Q: What does ML-r2SCAN+rVV10 give for the Ga–S antisite pair in gallium monosulfide (GaS) [No. 187] (charge: 0)?
A: The energy cost of swapping two nearby atoms is 4.71 eV.

Q: What does ML-r2SCAN give for the (20-1) surface of Sc4Ga2O9 [C2/m]?
A: The VBM depth below vacuum is 6.99 eV.

Task: estimate the ML-r2SCAN+rVV10 result for amorphous Si52Ti48 oxide (remark: a learned potential made the glass).
Answer: dens. 2.83 g/cc

Task: estimate the ML-HSE06 result for the (100) surface of germanium disulphide (GeS₂) [No. 60] (from the bulk band edges).
Answer: VBM depth below vacuum 7.00 eV

Q: What does ML-r2SCAN give for a (012)-oriented BaGaCl₅ surface [No. 19] (from the bulk band edges)?
A: The VBM depth below vacuum is 8.04 eV.

Q: What does ML-r2SCAN+rVV10 give for Au₂O(SO₃)₂ [No. 32]?
A: The effective mass of a hole (m*_h) is 6.3 m_0.

Task: estimate the ML-r2SCAN result for a (01-18)-oriented Zr₂IrFe₃ surface [No. 160].
Answer: surface energy per unit area 2.40 J/m2

Q: What does ML-r2SCAN give for a (131)-oriented Sr₆IrAu surface [No. 12]?
A: The work function Φ is 2.61 eV.